Estimated by a model fitted to DFT

hexagonal BN, F(N)–Mo(B) pair
functional: ML-estimated HSE06
remark: shallow levels aren't counted
E(2+/1+) - E_VBM: 1.34 eV

monoclinic HfO₂ (P2₁/c), Se(O)–Si(Hf) pair
functional: estimated HSE06
remark: shallow levels aren't counted
E(4+/2+) - E_VBM: 1.63 eV

4H-SiC, In(C)–Fᵢ pair
functional: estimated HSE06
remark: shallow levels aren't counted
E(1+/0) - E_VBM: 1.04 eV

diamond cubic Si (Fd-3m), Mg on Si's site next to Zn on Si's site
functional: estimated HSE06
remark: shallow levels aren't counted
E(1+/0) - E_VBM: 0 eV